Values estimated by a neural network (not calculations):

- BiPa7O19 [P1], temperature: 300: ML-r2SCAN meta-GGA isotropic average of the lattice thermal conductivity tensor at 300 K without isotopic disorder (phonon Boltzmann equation, r2SCAN meta-GGA) 2.8 W/mK
- Ti6InBiH6O18 [No. 4], at T = 300 K: ML-r2SCAN meta-GGA κ_lat without phonon-isotope scattering 2.2 W/mK
- Mg2AlVN4 [No. 82], temperature: 300: ML-r2SCAN+rVV10 isotropic average of the lattice thermal conductivity tensor at 300 K without isotopic disorder (phonon Boltzmann equation, r2SCAN meta-GGA) 64 W/mK
- Cs2Mn3S4 [No. 72], at T = 300 K: ML-r2SCAN+rVV10 κ_lat without phonon-isotope scattering 2.1 W/mK
- Na2CaMg3Al2S8 [No. 1]: ML-r2SCAN meta-GGA isotropic average of the lattice thermal conductivity tensor at 300 K without isotopic disorder (phonon Boltzmann equation, r2SCAN meta-GGA) 2.2 W/mK
- ScInS3 [Cmc21]: ML-r2SCAN+rVV10 isotropic average of the lattice thermal conductivity tensor at 300 K without isotopic disorder (phonon Boltzmann equation, r2SCAN meta-GGA) 5 W/mK
- KNiV3O9 [No. 188], at T = 300 K: ML-r2SCAN meta-GGA κ_lat without phonon-isotope scattering 1.6 W/mK
- LaS2 [P-1], at 300 K: ML-r2SCAN meta-GGA κ_lat without phonon-isotope scattering 2.9 W/mK
- Ga4Rh2O9 [P63/mcm]: ML-r2SCAN meta-GGA isotropic average of the lattice thermal conductivity tensor at 300 K without isotopic disorder (phonon Boltzmann equation, r2SCAN meta-GGA) 18 W/mK
- CsMgPdF5 [No. 57]: ML-r2SCAN meta-GGA isotropic average of the lattice thermal conductivity tensor at 300 K without isotopic disorder (phonon Boltzmann equation, r2SCAN meta-GGA) 1.2 W/mK
- LiKGa2As8 [No. 62]: ML-r2SCAN+rVV10 isotropic average of the lattice thermal conductivity tensor at 300 K without isotopic disorder (phonon Boltzmann equation, r2SCAN meta-GGA) 1.7 W/mK
- Se8S [No. 13], temperature: 300: ML-r2SCAN+rVV10 isotropic average of the lattice thermal conductivity tensor at 300 K without isotopic disorder (phonon Boltzmann equation, r2SCAN meta-GGA) 0.8 W/mK